Estimated by a model fitted to DFT

formula & functional & work of separation [J/m^2] \\
\hline
P4/mmm Ba2Nb5O9(001) on I-43d Y2C3(100) & ML-predicted r²SCAN+rVV10 & 1.94 \\